Wherever a method is named below, the value is a machine-learned estimate of what it would give, not a calculation or measurement. Some random noise has been added.

Applied to a substitutional beryllium atom neighboring a substitutional lithium atom (BeSi–LiSi) in diamond cubic silicon, ML-HSE gives the binding energy (positive if they attract) (between neutral defects) as 1.6 eV.
The predicted binding energy (positive if they attract) (between neutral defects) for the Mn<sub>Si</sub>-B<sub>Ge</sub> complex in zinc-blende SiGe (ordered alloy), using ML-HSE, is 0.3 eV.
The ML-HSE functional places the binding energy (positive if they attract) (between neutral defects) for a pair made of a substitutional nitrogen impurity and a substitutional phosphorus impurity (N_{Ge}–P_{Ge}) in diamond-cubic Ge at 1.6 eV.
For Ru(0001) deposited over F at a dose of 5.8e14 cm^-2 on C-ended ζ-Fe2N-structured W2C(110) (remark: not checked against measurements), we find the ML-r²SCAN relaxed separation energy per unit area to be 0.8 J m⁻².
We consider the Pt(111)/HfO2(-111) (baddeleyite type) interface after the addition of Al at 0.38 monolayer coverage (remark: not checked against measurements), for which the ML-r²SCAN relaxed separation energy per unit area is about 1.1 J m⁻².
The ML-r²SCAN interface segregation energy (referenced to the dopant inside the semiconductor, negative if the best interface site attracts it) for one Si atom in place of a host Ge atom at the interface between FeGe and Ge(001) (remark: an idealized interface) is about -0.04 eV.
The ML-r²SCAN prediction for the dopant segregation energy (best interface site relative to the semiconductor interior, negative if the interface is preferred) of the Pd interstitial at the buried interface of PtGe2 (CaCl2 type)-covered Si(001) (remark: an idealized interface) is about -1.6 eV.
According to ML-r²SCAN, the dopant segregation energy for an extra Fe atom between lattice sites in the interfacial region of RhSn/Si(111) (remark: an idealized interface) equals -2.5 eV.
ML-HSE binding energy Eb (isolated defects minus complex) for neutral defects for a defect pair of a silicon-site vacancy and silicon-site tantalum in 4H-silicon carbide (P63mc): about 2.06 eV.
ML-HSE predicts the incremental interstitial binding energy for Si containing one Pd atom in an interstitial position attached to a vacant site bordered by one Ga in substitutional positions (remark: all defects neutral) to be 3.75 eV.
Modelling the TiN(001)/sinoite-structured Si2N2O(110) junction incorporating Mn at a coverage of 0.54 ML (remark: this method failed its lab check) with ML-r²SCAN+rVV10, one finds that the separation energy per unit area (after relaxation, impurity kept on the side that minimizes the energy) is about 3.20 J m⁻².
The ML-r²SCAN+rVV10 result for the interfacial work of separation of Au(111)/rock salt-structured TiN(001) with Mn at 13.4 atoms per nm² between film and substrate (remark: this method has passed no lab check, and failed one on pairs that react) is about 3.6 J m⁻².
Q: What is the ML-HSE association energy (neutral defects, positive means attraction) for the N interstitial complexed with the Ag interstitial (N_i–Ag_i) in monoclinic ZrO2 (P2_1/c, no. 14)? A: about 3.5 eV.
Method: ML-HSE; property: pairing energy (neutral defects, > 0 is attractive); structure: a Bi–Cl defect pair (Bi_{O}–Cl_{O}) in B1 MgO; value: 4.1 eV.
We report the ML-r²SCAN+rVV10 film-substrate work of separation (including relaxation, with the impurity remaining on the surface where it is more stable) for the Pb(001)/C40-structured TaSi2(10-11) interface with N at 1.56 monolayer coverage (remark: this method has passed no lab check, and failed one on pairs that react) as about 0.48 J m⁻².
Based on ML-r²SCAN, the solute segregation energy (energy with the dopant at its preferred interface site less that with it in the semiconductor) for the Mn interstitial at the interface between ZrSi2 and SiGe(110) (remark: an idealized interface) is estimated at -2.2 eV.
